Values estimated by a neural network for materials that may not exist.

[ML-r²SCAN] LiYC₂O₆ in C2/c, #15: dE_g/dP = 30 meV/GPa
[ML-r²SCAN] strontium technetium fluoride (SrTc₂F₁₁) in I4/mcm, #140: dE_g/dP = -7 meV/GPa